Properties predicted by machine learning for materials that may not exist.

[ML-r2SCAN meta-GGA] a-SiO2/(Nb,Y)Ox/a-HfO2 (Nb:Y = 50:50 in the interlayer) (remark: a learned potential made the glass; this method failed a lab check; the HfO2 is largely crystalline): gate threshold voltage shift = -0.198 V
[ML-r2SCAN meta-GGA] Sn2Ga3La (P6/mmm, hexagonal): rigidity modulus = 16.9 GPa
[ML-r²SCAN and r²SCAN+rVV10] HfLi2Se3 (P-1, triclinic): high-frequency relative permittivity = 7.32
[ML-r²SCAN+rVV10] a-Nb2O5–Ga2O3 (87 mol% Nb2O5, 13 mol% Ga2O3) (remark: a learned potential made the glass): formation energy per atom = -2.75 eV atom⁻¹
[ML-r2SCAN meta-GGA] Sr6CaZr(BS3)6 (R-3), Ca and Sr on each other's sites, charge: 0: close anti-site pair energy = 0.39 eV
[ML-r²SCAN+U+rVV10] Fe5TmCaSr5O15 (P1, triclinic): bulk modulus = 136 GPa
[ML-r²SCAN+rVV10] La6SbSe3S2 (C2/m, monoclinic): formation enthalpy = -2.21 eV atom⁻¹
[ML-r²SCAN+rVV10] Cs2Se3(010) grown on Ge(100) (remark: this method failed a lab check): work of separation W_sep = 0.63 J/m2
[ML-r²SCAN on a learned potential's paths] LaTaN (P4/nmm), N migration by the vacancy mechanism, path: the easiest: diffusion energy barrier = 2.30 eV
[ML-HSE06 hybrid DFT] YbNaRb2Br6 (Fm-3m, cubic): estimated Eg = 2.61 eV
[ML-r2SCAN meta-GGA] InWP3O12 (01-12) surface (R-3, rhombohedral): surface formation energy = 0.82 J/m2
[ML-r²SCAN+U] Mo9FeY6O37 (P3m1, trigonal): estimated Eg = 1.95 eV